Approximate values: calculated results with some random noise added.

In the case of the silicon–vacancy complex (Si_{Ga}–v_{O}) in ZnGaInO4 (#10, an ordered alloy), the pair binding energy (neutral pair from neutral constituents, isolated defects minus complex) from approximate hybrid DFT (HSE06) is 0.55 eV.
With approximate hybrid DFT (HSE06), the pair binding energy (neutral pair from neutral constituents, isolated defects minus complex) for the scandium–vacancy complex (Sc_{Ga}–v_{N}) in wurtzite GaN (#186) is about 0.80 eV.
Question: For the nitrogen–titanium complex (N_{O}–Ti_{Zr}) in baddeleyite (ZrO2), what is the pair binding energy (neutral pair from neutral constituents, isolated defects minus complex) in approximate hybrid DFT (HSE06)? Answer: about 0.32 eV.
The entry for the nitrogen–oxygen complex (N_{O}–O_{N}) in sinoite (Si2N2O) records the approximate hybrid DFT (HSE06) pair binding energy (neutral pair from neutral constituents, isolated defects minus complex) as 3.43 eV.
[approximate hybrid DFT (HSE06)] The pair binding energy (neutral pair from neutral constituents, isolated defects minus complex) for the hafnium–tin complex (Hf_{Si}–Sn_{Si}) in α-quartz SiO2 (#154) is 0.12 eV.
Turning to the hafnium–tin complex (Hf_{In}–Sn_{In}) in bixbyite In2O3 (#206), the approximate hybrid DFT (HSE06) pair binding energy (neutral pair from neutral constituents, isolated defects minus complex) amounts to 0.0 eV.
If approximate hybrid DFT (HSE06) is used for the vacancy–hydrogen complex (v_{Zr}–H_{i}) in zircon (ZrSiO4) (remark: the host may rearrange around v_Zr–H_i(0); the host may rearrange around v_Zr(0)), the resulting pair binding energy (neutral pair from neutral constituents, isolated defects minus complex) is about 6.3 eV.
The pair binding energy (neutral pair from neutral constituents, isolated defects minus complex) that approximate hybrid DFT (HSE06) assigns to Bi on Si's site next to Pt on Si's site in diamond cubic Si (Fd-3m) is about 0.6 eV.
Result for the scandium–vacancy complex (Sc_{Zr}–v_{O}) in monoclinic ZrO2 (#14), approximate hybrid DFT (HSE06) level, pair binding energy (neutral pair from neutral constituents, isolated defects minus complex): 4.03 eV.
Approximate hybrid DFT (HSE06) puts the pair binding energy (neutral pair from neutral constituents, isolated defects minus complex) for the aluminum–zirconium complex (Al_{Ga}–Zr_{Ga}) in beta-Ga2O3 (#12) at about 0.6 eV.
The value we adopt for the approximate hybrid DFT (HSE06) pair binding energy (neutral pair from neutral constituents, isolated defects minus complex) of the titanium–zirconium complex (Ti_{Hf}–Zr_{Hf}) in o-HfO2 (#29) is -0.14 eV.
We report the approximate hybrid DFT (HSE06) pair binding energy (neutral pair from neutral constituents, isolated defects minus complex) for the carbon–vacancy complex (C_{Ge}–v_{Ge}) in diamond-cubic Ge (#227) as 0.41 eV.
Approximate hybrid DFT (HSE06) puts the pair binding energy (neutral pair from neutral constituents, isolated defects minus complex) for the magnesium–vacancy complex (Mg_{Ga}–v_{Ga}) in monoclinic Ga2O3 (remark: Mg_Ga–v_Ga(0) can rearrange into a lower defect; Mg_Ga–v_Ga can rearrange into a lower defect; v_Ga can rearrange into a lower defect) at about 0.4 eV.
Evaluating the pair binding energy (neutral pair from neutral constituents, isolated defects minus complex) for the beryllium–scandium complex (Be_{Al}–Sc_{Al}) in w-AlN with approximate hybrid DFT (HSE06) gives 0.09 eV.
The value we adopt for the approximate hybrid DFT (HSE06) pair binding energy (neutral pair from neutral constituents, isolated defects minus complex) of Hf on Si's site next to interstitial O in α-quartz SiO2 (P3221) is 0.29 eV.
Density functional theory with approximate hybrid DFT (HSE06) puts the pair binding energy (neutral pair from neutral constituents, isolated defects minus complex) for the titanium–yttrium complex (Ti_{Hf}–Y_{Zr}) in ordered Hf0.5Zr0.5O2 (#7, an ordered alloy) at about 0.62 eV.
